Machine-learning estimates, not calculations

Task: estimate the ML-estimated r2SCAN+rVV10 result for Ba2ZnN2(101) deposited on KLaTe2(0001).
Answer: W_sep 0.74 J m⁻²